Estimates, from a fitted model

For each compound: ML-estimated band gap [electron-volts]; ML-estimated volume per atom [Å³]
BaAg<sub>2</sub>GeTe<sub>4</sub> 0.9 31.6
PbTe$_{0.45}$Se$_{0.35}$S$_{0.196}$O$_{0.004}$ 0.34 30.2
K2Mg0.6Zn5.4O7 3.2 13.46
BiCl$_2$Mn$_2$O$_3$Rb 2.8 20.4
Ag$_9$As$_4$Rb$_3$S$_{16}$ 2.2 24.3
Sr0.25Ca0.75AlSiH 0.64 18.11
BaZrS0.89Se2.11 1.4 27.0
Sr$_{0.05}$Ca$_{0.95}$Ce$_2$Se$_4$ 1.8 26.4